Estimated by a model fitted to DFT

surrogate DFT-HSE06 run on diamond cubic elemental silicon in Fd-3m, Ag(Si)–H(Si) center (remark: shallow levels aren't counted) finished: ε(1-/0) − Ev = 0.44 eV
estimated DFT-HSE06 run on α-quartz SiO2 in P3221, Cd on Si's site next to Se on O's site (remark: shallow levels aren't counted) finished: ε(1+/2+) − Ev = 1.41 eV
ML-estimated DFT-HSE06 run on ferroelectric orthorhombic hafnium(IV) oxide, Sc(Hf)–Li(i) center (remark: shallow levels aren't counted) finished: ε(0/1+) − Ev = 0.51 eV
surrogate DFT-HSE06 run on rhombohedral LaAlO3 in R-3c, C on O's site next to Cu on Al's site (remark: shallow levels aren't counted) finished: ε(4+/5+) − Ev = 1.04 eV
ML-estimated DFT-HSE06 run on wurtzite GaN in P63mc, interstitial F next to interstitial Fe (remark: shallow levels aren't counted) finished: ε(0/1+) − Ev = 1.49 eV
surrogate DFT-HSE06 run on zinc-blende InP in F-43m, Ga on P's site next to interstitial Ni (remark: shallow levels aren't counted) finished: ε(2-/1-) − Ev = 1.28 eV
ML-DFT-HSE06 run on wurtzite aluminium nitride, Mg(Al)–Mn(Al) center (remark: shallow levels aren't counted) finished: ε(0/1+) − Ev = 1.14 eV
ML-DFT-HSE06 run on monoclinic gallium sesquioxide, Ag(Ga)–Fe(Ga) center (remark: shallow levels aren't counted) finished: ε(0/1+) − Ev = 0.79 eV
ML-estimated DFT-HSE06 run on InGaZnO4 in P2/m, Sn on Ga's site next to interstitial vanadium (V, which isn't a vacancy), an ordered alloy (remark: shallow levels aren't counted) finished: ε(1+/2+) − Ev = 2.41 eV
ML-estimated DFT-HSE06 run on theta-aluminum(III) oxide, Sb(Al)–Fe(i) center (remark: shallow levels aren't counted) finished: ε(3+/4+) − Ev = 1.18 eV
surrogate DFT-HSE06 run on zinc-blende gallium monoarsenide, Mg(Ga)–Cl(i) center (remark: shallow levels aren't counted) finished: ε(2-/0) − Ev = 1.05 eV
ML-estimated DFT-HSE06 run on 4H-SiC in P63mc, Sc on Si's site next to interstitial vanadium (V, which isn't a vacancy) (remark: shallow levels aren't counted) finished: ε(1-/0) − Ev = 2.73 eV
estimated DFT-HSE06 run on wurtzite zinc monoxide, v(O)–C(i) center (remark: shallow levels aren't counted) finished: ε(0/1+) − Ev = 1.91 eV
ML-predicted DFT-HSE06 run on cubic BAs in F-43m, Y on B's site next to interstitial H (remark: shallow levels aren't counted) finished: ε(1-/1+) − Ev = 0.98 eV
surrogate DFT-HSE06 run on c-diindium trioxide, Te(O)–Zr(In) center (remark: shallow levels aren't counted) finished: ε(1+/3+) − Ev = 1.01 eV
estimated DFT-HSE06 run on rutile germanium(IV) oxide in P4_2/mnm, H(i)–H(i) center (remark: shallow levels aren't counted) finished: ε(0/2+) − Ev = 3.52 eV
ML-DFT-HSE06 run on diamond-cubic germanium in Fd-3m, Fe(i)–Mn(i) center (remark: shallow levels aren't counted) finished: ε(1+/2+) − Ev = 0.19 eV
ML-estimated DFT-HSE06 run on orthorhombic Si2N2O (disilicon dinitride oxide) in Cmc2_1, Sr(Si)–v(Si) center (remark: shallow levels aren't counted) finished: ε(6-/5-) − Ev = 5.13 eV
ML-estimated DFT-HSE06 run on B1 magnesium monoxide, Ga(Mg)–N(i) center (remark: shallow levels aren't counted) finished: ε(0/1+) − Ev = 2.49 eV
ML-estimated DFT-HSE06 run on hexagonal boron nitride, O(N)–Ti(B) center (remark: shallow levels aren't counted) finished: ε(0/1+) − Ev = 3.07 eV
ML-DFT-HSE06 run on cubic C (carbon) in Fd-3m, Mg(C)–Sb(C) center (remark: shallow levels aren't counted) finished: ε(1-/0) − Ev = 3.69 eV
estimated DFT-HSE06 run on HfZrO4 in Pc, Li on Hf's site next to Sc on Hf's site, an ordered alloy (remark: shallow levels aren't counted) finished: ε(0/1+) − Ev = 0.64 eV
ML-predicted DFT-HSE06 run on cuprite (red copper oxide), La(Cu)–Sc(Cu) center (remark: shallow levels aren't counted) finished: ε(2+/3+) − Ev = 0.4 eV
ML-estimated DFT-HSE06 run on cubic zinc telluride, O(Te)–Si(Zn) center (remark: shallow levels aren't counted) finished: ε(0/2+) − Ev = 1.02 eV